Predictions of a model fitted to DFT for known or invented materials.

| compound | symmetry | functional | remark | result |
|---|---|---|---|---|
| GeRuSc | Pnma, No. 62 | ML-r2SCAN meta-GGA | - | C$_{12}$ 117 GPa |
| NiO$_3$Sc | Pnma, No. 62 | ML-r2SCAN+U | - | volume per atom 9.57 Å^3/atom |
| B$_{24}$BrH$_{20}$NO$_3$ | P1, No. 1 | ML-r2SCAN+rVV10 | - | energy separation to the next conduction band 0.07 eV |
| Cu$_4$MoZr$_3$ | Pm, No. 6 | ML-r2SCAN meta-GGA | - | C$_{11}$ 198 GPa |
| Al$_2$Co$_3$Ga$_8$Si$_3$ | P4mm, No. 99 | ML-r2SCAN meta-GGA | - | C$_{66}$ 62.4 GPa |
| BaNaSi$_4$ | Pbam, No. 55 | ML-r2SCAN meta-GGA | - | wavelength of the reflectance dip 544 nm |
| Cs2ThMn2TlIn2Cl13 | C2/m | ML-r2SCAN+rVV10 | - | electron DOS effective mass 8.7 mₑ |
| Mg2Nb3W | R-3m | ML-r2SCAN meta-GGA | - | N(E$_F$) 0.80 per eV per atom |
| BaLa$_2$S$_4$ | Pnma, No. 62 | ML-r2SCAN+rVV10 and r2SCAN | - | stabilisation energy of the hole polaron 105 meV |
| B$_4$Ca$_5$CoO$_{12}$ | Cmcm, No. 63 | ML-r2SCAN shifted to the HSE06 gap | - | direct absorption onset at α = 1 μm⁻¹ 5.75 eV |
| PtSi in contact with diamond (001) | - | ML-r2SCAN with HSE06 band edges | this method failed a lab check | p-SBH 0.73 eV |
| RhRuC | P-62m | ML-r2SCAN meta-GGA | - | density of electronic states at ε$_F$ 0.674 per eV per atom |